These calculated values have been blurred a little, so none is exact

baddeleyite-type hafnium oxide, Al–N complex (Al<sub>Hf</sub>–N<sub>O</sub>) by approximate HSE06 → transition level (2+/2-) above E<sub>v</sub> 2.56 eV
sinoite (disilicon dinitride oxide), nitrogen–silicon divacancy (V<sub>N</sub>–V<sub>Si</sub>) by approximate HSE06 (remark: v_N–v_Si(-1) can rearrange into a lower defect; v_N–v_Si can rearrange into a lower defect) → acceptor level (0/-) above E<sub>v</sub> 2.14 eV
fluorite calcium fluoride, La–F complex (La<sub>Ca</sub>–F<sub>i</sub>) by approximate HSE06 (remark: the host may rearrange around La_Ca–F_i(-1); the host may rearrange around La_Ca–F_i(-2)) → double acceptor level (-/2-) above E<sub>v</sub> 9.92 eV
beta-Si3N4 in P63/m, Mg on Si's site next to Si on N's site by approximate HSE06 → triple acceptor level (2-/3-) above E<sub>v</sub> 4.07 eV
A-type lanthanum oxide, Ge–H complex (Ge<sub>La</sub>–H<sub>i</sub>) by approximate HSE06 (remark: the host may rearrange around Ge_La–H_i(-2); some electrons of Ge_La–H_i(-3) may be the host's own; the host may rearrange around Ge_La–H_i(-3)) → triple acceptor level (2-/3-) above E<sub>v</sub> 5.12 eV
alpha-alumina in R-3c, Ge–Ti complex (Ge<sub>Al</sub>–Ti<sub>Al</sub>) by approximate HSE06 → transition level (+/-) above E<sub>v</sub> 5.57 eV
HZO in Pc, La–vacancy complex (La<sub>Zr</sub>–V<sub>O</sub>), ordered alloy phase by approximate HSE06 → donor level (+/0) above E<sub>v</sub> 3.27 eV
zircon-type hafnium silicate, Al–P complex (Al<sub>Si</sub>–P<sub>Si</sub>) by approximate HSE06 → donor level (+/0) above E<sub>v</sub> 0.3 eV
C in Fd-3m, vacancy of C next to a vacancy of C by approximate HSE06 → acceptor level (0/-) above E<sub>v</sub> 2.49 eV
rutile tin dioxide in P4<sub>2</sub>/mnm, N–Zn complex (N<sub>O</sub>–Zn<sub>Sn</sub>) by approximate HSE06 (remark: N_O–Zn_Sn(+5) may not be converged) → transition level (5+/3+) above E<sub>v</sub> -0.14 eV
C-type yttrium oxide, Zr–Zr complex (Zr<sub>Y</sub>–Zr<sub>Y</sub>) by approximate HSE06 → transition level (2+/0) above E<sub>v</sub> 4.75 eV
germanium, C–P complex (C<sub>Ge</sub>–P<sub>Ge</sub>) by approximate HSE06 → acceptor level (0/-) above E<sub>v</sub> 1.17 eV
monoclinic ZrO2 in P21/c, Sc on Zr's site by approximate HSE06 → acceptor level (0/-) above E<sub>v</sub> 0.52 eV
zinc oxide, Al–vacancy complex (Al<sub>Zn</sub>–V<sub>Zn</sub>) by approximate HSE06 → donor level (+/0) above E<sub>v</sub> 0.68 eV
boron nitride in F-43m, S–S complex (S<sub>N</sub>–S<sub>N</sub>) by approximate HSE06 → transition level (2+/0) above E<sub>v</sub> 5.34 eV
bixbyite indium oxide, Be substituting for In (Be<sub>In</sub>) by approximate HSE06 → acceptor level (0/-) above E<sub>v</sub> 1.67 eV
IGZO in P2/m, Li–W complex (Li<sub>Zn</sub>–W<sub>In</sub>), ordered alloy phase by approximate HSE06 → donor level (+/0) above E<sub>v</sub> 2.51 eV
gallium nitride, C–Li complex (C<sub>N</sub>–Li<sub>Ga</sub>) by approximate HSE06 (remark: C_N–Li_Ga can rearrange into a lower defect) → transition level (+/2-) above E<sub>v</sub> 1.85 eV
silicon, Bi–vacancy pair (E center) (Bi<sub>Si</sub>–V<sub>Si</sub>) by approximate HSE06 → donor level (+/0) above E<sub>v</sub> 0.09 eV
zinc-blende SiGe in F-43m, P on Si's site next to a vacancy of Si, an ordered alloy by approximate HSE06 (remark: P_Si–v_Si(+1) can rearrange into a lower defect; P_Si–v_Si can rearrange into a lower defect; at or just beyond a band edge in HSE06) → double donor level (2+/+) above E<sub>v</sub> -0.12 eV
gallium arsenide, C–vacancy complex (C<sub>As</sub>–V<sub>Ga</sub>) by approximate HSE06 (remark: C_As–v_Ga can rearrange into a lower defect) → triple acceptor level (2-/3-) above E<sub>v</sub> -0.15 eV
alpha-quartz silica, Ge–K complex (Ge<sub>Si</sub>–K<sub>i</sub>) by approximate HSE06 (remark: the host may rearrange around Ge_Si–K_i(-1)) → transition level (+/-) above E<sub>v</sub> 4.91 eV
4H-silicon carbide, Mg–O complex (Mg<sub>Si</sub>–O<sub>C</sub>) by approximate HSE06 → donor level (+/0) above E<sub>v</sub> -0.05 eV
2H-tungsten diselenide in P6<sub>3</sub>/mmc, Re–vacancy complex (Re<sub>W</sub>–V<sub>Se</sub>) by approximate HSE06 → donor level (+/0) above E<sub>v</sub> 0.7 eV